Surrogate-model predictions for real and hypothetical materials (not first-principles results).

Zr$_{3}$Mg$_{3}$Ca$_{6}$Sr$_{2}$ (space group P-31m, trigonal) / ML-r²SCAN / shear wave velocity: 2.29 km s⁻¹
CoCr$_{2}$Fe$_{2}$S$_{6}$ (space group C2/m, monoclinic) / ML-r²SCAN / shear wave velocity: 3.25 km s⁻¹
VTe$_{5}$Ir$_{4}$Pt$_{2}$ (space group Immm, orthorhombic) / ML-r²SCAN / shear wave velocity: 2.18 km s⁻¹
Sb2Te2O9 (space group Fdd2) / ML-r²SCAN / shear wave velocity: 2.66 km s⁻¹
Ba$_{2}$SF$_{2}$ (space group P-3m1, trigonal) / ML-r²SCAN / shear wave velocity: 2.31 km s⁻¹
Ca6C2Sb3 (space group I4/mmm) / ML-r²SCAN+rVV10 / shear wave velocity: 2.73 km s⁻¹
V$_{2}$ZnTe$_{4}$ (space group I4$_{1}$/amd, tetragonal) / ML-r²SCAN+rVV10 / shear wave velocity: 2.08 km s⁻¹
Al$_{3}$Au$_{2}$Ti$_{3}$ (space group Pmmm, orthorhombic) / ML-r²SCAN / shear wave velocity: 2.95 km s⁻¹